Output of a DFT surrogate for possibly hypothetical materials:

ML-r²SCAN with HSE06 band edges gives S vacancy in DyAsS4 (space group I41/acd) (in the growth that favours it most) (remark: further charges may be stable) a defect formation energy at mid-gap of 0.73 eV. ML-r²SCAN with HSE06 band edges gives a calcium-for-platinum substitution in K2PtO3 (space group P63/mcm) (in the growth environment that most promotes this defect) (remark: further charges may be stable) a defect formation energy at mid-gap of 1.37 eV. ML-r²SCAN+rVV10 with HSE06 band edges gives a selenium vacancy in Sn2B10Pb3Se20 (space group I422) (in the growth environment that most promotes this defect) (remark: further charges may be stable) a defect formation energy at mid-gap of 2.23 eV. ML-r²SCAN with HSE06 band edges gives Hf vacancy in BeHfN2 (space group R-3m) (in the growth that favours it most) (remark: further charges may be stable) a defect formation energy at mid-gap of 5.71 eV. ML-r²SCAN+rVV10 with HSE06 band edges gives a tellurium-for-iodine substitution in ThNI (space group P4/nmm) (in the growth environment that most promotes this defect) (remark: further charges may be stable) a defect formation energy at mid-gap of 0.29 eV. ML-r²SCAN with HSE06 band edges gives an oxygen-on-potassium antisite in K6VSb2O2F13 (space group C2/c) (in the growth environment that most promotes this defect) (remark: further charges may be stable) a defect formation energy at mid-gap of 1.98 eV. ML-r²SCAN+rVV10 with HSE06 band edges gives a native selenium interstitial in F2Se2S (space group C2/m) (in the growth environment that most promotes this defect) (remark: further charges may be stable) a defect formation energy at mid-gap of 1.21 eV. an ML model of the study of a defect (r²SCAN+rVV10, against HSE06's band edges) gives an interstitial hydrogen atom in K3PoF (space group Pm-3m) (remark: further charges may be stable) a ΔEf of the defect at midgap under optimal growth conditions for its formation of 1.98 eV. ML-r²SCAN+rVV10 with HSE06 band edges gives a zirconium-for-indium substitution in InAs (space group F-43m) (in the growth environment that most promotes this defect) (remark: further charges may be stable) a defect formation energy at mid-gap of 1.36 eV. ML-r²SCAN+rVV10 with HSE06 band edges gives a sodium vacancy in NaTlS (space group Pnma) (in the growth environment that most promotes this defect) (remark: further charges may be stable) a defect formation energy at mid-gap of 0.16 eV. an ML model of the study of a defect (r²SCAN, against HSE06's band edges) predicts that an interstitial hydrogen atom in Sc2Se2S (space group C2/m) (remark: further charges may be stable) has a ΔEf of the defect at midgap under optimal growth conditions for its formation of 1.16 eV. ML-r²SCAN with HSE06 band edges predicts that a chlorine-for-oxygen substitution in Ca2TiSnSi2O10 (space group P-1) (in the growth environment that most promotes this defect) (remark: further charges may be stable) has a defect formation energy at mid-gap of 1.01 eV.